Machine-learning estimates, not calculations

zinc-blende AlAs, Ni in interstitial configuration with charge +2 / ML-predicted HSE06 / energy barrier for diffusion (excluding formation) 0.71 eV
YF3 (Pnma), oxygen hopping via vacancies, orthorhombic, on F's site, paired with a vacancy of F, charge -2 / surrogate r2SCAN / migration barrier 1.45 eV
β-Ga2O3, P on O moving with a neighbouring V_O, q = -1 / surrogate r2SCAN / long-range migration barrier 3.77 eV
Y3Al5O12 (Ia-3d), interstitially diffusing Cd with charge +2, garnet / ML-r2SCAN / hopping barrier for long-range diffusion 0.62 eV